Estimates from a network trained on simulations for materials that may not exist:

When amorphous germanium-arsenic-tellurium-selenium (41 at.% Ge, 19 at.% As, 19 at.% Te and 21 at.% Se) is calculated with ML-r²SCAN+D3 (remark: a learned potential made the glass), the predicted band gap Eg excluding band-tail states is 1.16 eV.

We ran ML-r²SCANh on BaNb3O6 in C2, #5 and found that its E_form is -2.88 eV/atom.

When B2H2Na2O18P4Tl2 in P-1, #2 is calculated with ML-DD-RSH-CAM with spin-orbit coupling, the predicted VBM–CBM gap is 6.20 eV.

When Nb2Rh2AsSb in I-42d is calculated with ML-DFT-r2SCAN, the bulk modulus K is 179 GPa.

When the hydrogen interstitial (H_i) in B2BaSe4 in Cccm, #66 (Δμ at the growth limit of lowest defect ΔHf) is calculated with ML-r²SCAN+rVV10 with HSE06 band edges (remark: further charges may be stable), the E_form (EF at midgap) is 1.72 eV.

We ran ML-DFT-r2SCAN on the (511) surface of In2AlIr3 in Cmmm and found that its workfunction is 4.83 eV.

When a magnesium dopant on an indium site (MgIn) in InO6Sr2Ta in C2/m, #12 (Δμ at the growth limit of lowest defect ΔHf) is calculated with ML-r²SCAN with HSE06 band edges (remark: further charges may be stable), the E_form (EF at midgap) is -0.74 eV.

We ran ML-r²SCAN+rVV10 on Ge4Se5Zn in R3m, #160 and found that its effective mass of a hole (m*h) is 0.44 mₑ.

When the (210) surface of ZrFeNiAl in F-43m is calculated with ML-RPBE, the RPBE ΔE_ads(*H) is -0.73 eV.

We ran an ML model of the study of adsorption in HSE06 (starting from r²SCAN's structures) on the (100) surface of C10H13NO5 in C2 and found that its Ead of H using HSE06 is 0.59 eV.

When AlO8PaSi2 in Pca21, #29 is calculated with ML-DFT-HSE06, the predicted VBM–CBM gap is 4.77 eV.

We ran ML-DFT-r2SCAN on a (111)-oriented surface of Au4CsRb3 in Pmm2, #25 and found that its E_surf is 0.21 J/m2.

When BN(100) (F-43m)/KHgF3(100) (Pm-3m) is calculated with ML-r²SCAN+rVV10 with HSE06 band edges, the Ev(BN) - Ev(KHgF3) is 0.93 eV.

We ran ML-DFT-r2SCAN on Ca3MoO9Rh2 in P63/mmc, #194 (for T = 300 K) and found that its kL (no isotope scattering) is 5.0 W m-1 K-1.

When monolayer PtTe2 on Pt(100) is calculated with ML-r²SCAN+rVV10, the rigid work of separation is 2.09 J/m2.

When Cr2KP10Tl3V2Zn2 in P1, #1 is calculated with ML-DFT-r2SCAN, the E_form is -0.33 eV/atom.

We ran ML-DFT-r2SCAN on RbAsF6 in R-3 and found that its shear modulus μ is 9.0 GPa.

We ran ML-DFT-r2SCAN on a neutral missing scandium atom (VSc) in Ba4NbSc in F-43m, #216 (scandium-rich environment) and found that its defect formation energy is 0.83 eV.

We ran ML-DFT-r2SCAN on a crystalline NbZrN2/amorphous ZrO2 stack (remark: a learned potential made the glass) and found that its unrelaxed work of adhesion is 2.41 J/m2.

When AlAs(110) with a HfNi2Ga overlayer is calculated with ML-DFT-r2SCAN, the interfacial energy σ is 0.75 J/m2.

When Cmcm La3TaO7(110) on I-42d CuInSe2(110) is calculated with ML-r²SCAN+rVV10 with HSE06 band edges, the Ev(La3TaO7) - Ev(CuInSe2) is -1.80 eV.

We ran ML-DFT-r2SCAN on the (Pd_Ti + Ti_Pd) defect complex in Pd3Ti in I4/mmm, #139 (charge: 0) and found that its formation energy of a close antisite pair is 1.36 eV.

We ran ML-DFT-r2SCAN on Sr2YSbO6 in P21/c and found that its high-frequency dielectric constant is 3.72.

When H on C's site in C8H18ClLiN2O4 in Fdd2 is calculated with ML-DD-RSH-CAM (remark: further charges may be stable), the (0/−) level relative to the valence band maximum is 4.06 eV.

We ran ML-r²SCAN+rVV10 on a film of MnF2(100) (P42/mnm) on ZnSiO3(110) (C2/c), lattice match 2 (remark: this method failed a lab check) and found that its ideal work of separation is 1.10 J/m2.

When K on GaN(000-1) is calculated with ML-r²SCAN with HSE06 band edges (remark: this method failed a lab check), the electron Schottky barrier is 2.65 eV.

We ran ML-DFT-r2SCAN on the (113) surface of CoPdPt2 in P4/mmm and found that its E_surf is 1.87 J/m2.

When Ga2MgMnO6 in R3, #146 is calculated with ML-r²SCAN+U, with HSE06's ε∞, the ε(0) is 13.3.

When Mn2O10PtRaSi2 in P21/m, #11 is calculated with ML-r²SCAN+U, the electron band mass is 4.7 mₑ.

We ran ML-r²SCAN+rVV10 with HSE06 band edges on a CuPd(110) coating on orthorhombic perovskite-type LaGaO3(120) and found that its electron Schottky barrier is 2.79 eV.

We ran ML-DFT-r2SCAN on a (100)-oriented surface of PoSc3Te in P4/nmm, #129 and found that its E_surf is 0.65 J/m2.

We ran ML-r²SCAN with HSE06 band edges on a missing phosphorus atom (VP) in Cr4O9P2 in P21/c, #14 (Δμ at the growth limit of lowest defect ΔHf) (remark: further charges may be stable) and found that its E_form (EF at midgap) is 3.26 eV.